Actually the ML-estimated relative permittivity of cubic Bi4Pt0.2Si2.8O12 [I-43d] is 19.4.
ML-estimated dielectric constant of tetragonal PbPd0.24Ge0.76O3 (P4mm) at 300 K: 21.2
Similarly, the ML-estimated static dielectric constant ε_s of La2TiW3O14 is 20.
The ML-estimated static relative permittivity of Li0.6Na0.4F at room temperature is 7.5.
Li2Sn6O13's room-temperature ML-estimated static dielectric constant is 17.